# Surrogate-model predictions for possibly hypothetical materials (not simulated directly)

* amorphous Si50Al45Y5 oxide: ML-r2SCAN (remark: a learned potential made the glass) predicted Eg including tail states 4.57 eV